ML estimates for materials that may not exist (not first-principles results):

crystal	space group	system	method	result
monoclinic Ba₄V₄Cr₃F₃₃	#11	-	ML-r2SCAN+U	modulus of rigidity 25.9 GPa
hexagonal ScBeCH	#186	(101̄0) surface plane	ML-DFT-r2SCAN	surface energy per unit area 1.53 J/m²